Estimates, from a fitted model

ML-estimated Debye temperature [K]
cubic Ba3Ge (space group Pm-3m) = 129
La2Al5 = 360
BaH2V2O7 = 307
Li2Re3S6 = 258
Co9Mo6Pb3N7 = 348
CaNdAsO = 326
InNi2.97Ru0.03 = 305
TaSnSe2 = 193
Al2As = 354
CsNi2As2 = 194
CNiSi = 581
MnCuPdPt = 286
Bi3Te2Se3S = 148
Ca13Tb = 216
PdSb3 = 210
TlCu2.95Ag0.05S2 = 182
Ga2O = 328
Cd0.8Mg0.2SnS2 = 222
SrSiS = 346
In5Fe21Co5 = 356
MgSb2Cu2 = 254
Zn2Hf0.93Ga0.07 (space group Fd-3m) = 296
Ti2.9Zr0.1C2Si = 774
Eu3Ag6As4 = 182